Properties predicted by machine learning.

Within ML-r²SCAN+rVV10, the Rh(001)/TiC(001) interface is found to have a separation between the metal and substrate slabs of 1.65 angstrom.

GaSSe2 (P1) was studied in ML-r²SCAN+rVV10, where its elastic constant C33 equals 39 GPa.